{"compound": "melt-quenched amorphous P0.78Al0.14B0.08OxNy (N/(N+O) = 0.33)", "method": "ML-r2SCAN+rVV10", "remark": "a learned potential made the glass", "Young's modulus [GPa]": 97}
{"compound": "a-N0.5Fe0.31B0.11Hf0.08", "method": "ML-r2SCAN", "remark": "a learned potential made the glass; the modulus is about 15% above a fully relaxed glass's", "Young's modulus [GPa]": 131}
{"compound": "amorphous Ta37Hf31B22Ti10 oxide", "method": "ML-r2SCAN+rVV10", "remark": "a learned potential made the glass", "Young's modulus [GPa]": 96}
{"compound": "amorphous silicon barium zirconium oxynitride (Si0.61Ba0.26Zr0.13O0.799N0.628)", "method": "ML-r2SCAN+rVV10", "remark": "a learned potential made the glass", "Young's modulus [GPa]": 89}